Estimated by a model fitted to DFT

cubic TmAu (111) on top of rhombohedral Y6WO12 (10-11) was studied in surrogate r2SCAN+rVV10 (remark: this method failed a lab check: work of separation), where its work of separation equals 2.42 J/m².
Within surrogate r2SCAN+rVV10, hexagonal Ti3Al (0001) on top of cubic ZrO2 (111) (remark: this method failed a lab check: work of separation) is found to have a work of separation of 2.3 J/m².
hexagonal AuSn (0001) on top of tetragonal TiGa3 (001) was studied in surrogate r2SCAN+rVV10, where its work of separation equals 2.56 J/m².
I4/mmm ZrAl3(001) on P63/mmc YSF(10-10) was studied in surrogate r2SCAN+rVV10 (remark: this method failed a lab check: work of separation), where its work of separation equals 0.78 J/m².
rhombohedral BiI3 (01-12) on top of cubic PbS (111) was studied in surrogate r2SCAN+rVV10, where its work of separation equals 0.31 J/m².
trigonal BeF2 (10-10) on top of monoclinic HfO2 (10-1) was studied in surrogate r2SCAN+rVV10, where its work of separation equals 1.79 J/m².
Within surrogate r2SCAN+rVV10, 4H SiC (0001)B on top of orthorhombic Ag2SeO4 (001) is found to have a work of separation of 2.39 J/m².
Within surrogate r2SCAN+rVV10, Pbca ZnAs(100) on I-42d SiO2(110) is found to have a work of separation of 1.26 J/m².
Within surrogate r2SCAN+rVV10, the Cr (110)/Na2O (110) (antifluorite structure) interface (remark: this method failed a lab check: a work of adhesion's change between two substrates) is found to have a work of separation of 1.54 J/m².
rhombohedral Bi (01-15) on top of cubic Cu (111) was studied in surrogate r2SCAN+rVV10, where its work of separation equals 1.51 J/m².
Within surrogate r2SCAN+rVV10, tetragonal In (001) on top of monoclinic ZrTe3 (10-1) is found to have a work of separation of 0.73 J/m².
hexagonal TaSi2 (0001) on top of cubic ZrRh3 (111) was studied in surrogate r2SCAN+rVV10, where its work of separation equals 5.16 J/m².